Ga$_3$MgY$_4$ (space group P4/mmm, tetragonal) | ML-r2SCAN meta-GGA | plasmonic quality −ε1/ε2 at 633 nm: 0.06
Cu$_2$LaOs (space group R3m, rhombohedral) | ML-r2SCAN meta-GGA | plasmonic quality −ε1/ε2 at 633 nm: 0.09
GaNiW (space group R3, rhombohedral) | ML-r2SCAN meta-GGA | plasmonic quality −ε1/ε2 at 633 nm: 0.00
Al$_3$ErPt$_2$ (space group F$\bar{4}$3m, cubic) | ML-r2SCAN meta-GGA | plasmonic quality −ε1/ε2 at 633 nm: 0.16
FeMg$_4$PdSr$_2$ (space group Amm2, orthorhombic) | ML-r2SCAN meta-GGA | plasmonic quality −ε1/ε2 at 633 nm: 0.56
Al$_9$Co$_4$Y$_{11}$ (space group P1, triclinic) | ML-r2SCAN meta-GGA | plasmonic quality −ε1/ε2 at 633 nm: 0.04
MoNPtTi$_2$ (space group P4/mmm, tetragonal) | ML-r2SCAN meta-GGA | plasmonic quality −ε1/ε2 at 633 nm: 0.05
Ag$_3$SrZn (space group I4mm, tetragonal) | ML-r2SCAN meta-GGA | plasmonic quality −ε1/ε2 at 633 nm: 1.53